Compound  Symmetry  Functional  Minimum unscreened plasma energy over polarizations [eV]
Ir2Cu2Ga5  P-1  ML-DFT (r2SCAN)  3.1